ML estimates for known or invented materials (not calculations)

Pt(001) on TiO2-ended BaTiO3(001) (cubic perovskite structure); ML-r2SCAN+rVV10 (remark: this method failed a lab check); work of separation 1.60 J m-2
Ir(111) on LaPO4(010) (monazite structure); ML-r2SCAN+rVV10 (remark: this method failed a lab check); work of separation 0.71 J m-2
ruthenium aluminide (110) on a dititanium nitride (101) substrate; ML-r2SCAN+rVV10 (remark: this method failed a lab check); work of separation 3.50 J m-2
gallium(010) on a lithium fluoride (001) substrate; ML-r2SCAN+rVV10 (remark: this method failed a lab check); work of separation 0.20 J m-2
zirconium(0001) on a hafnium silicate (101) substrate; ML-r2SCAN+rVV10 (remark: this method failed a lab check); work of separation 2.10 J m-2
cerium(001) on a tetragonal zirconia-structured hafnium oxide (001) substrate; ML-r2SCAN+rVV10 (remark: this method failed a lab check); work of separation 1.97 J m-2
Na(110) on ZrO2(001) (baddeleyite structure); ML-r2SCAN+rVV10 (remark: this method failed a lab check); work of separation 0.85 J m-2
barium(110) on an anatase-structured titanium dioxide (101) substrate; ML-r2SCAN+rVV10 (remark: this method failed a lab check); work of separation 1.72 J m-2
Sb(0001) on Ti-ended Ti2AlN(0001) (211 MAX structure); ML-r2SCAN+rVV10 (remark: this method failed a lab check); work of separation 2.17 J m-2
zirconium(0001) on an osmium dioxide (101) substrate; ML-r2SCAN+rVV10 (remark: this method failed a lab check); work of separation 5.73 J m-2
Ag(111) on VN(110) (rock salt structure); ML-r2SCAN+rVV10 (remark: this method failed a lab check); work of separation 1.99 J m-2
nickel(001) on a strontium molybdate (001) substrate; ML-r2SCAN+rVV10 (remark: this method failed a lab check); work of separation 1.18 J m-2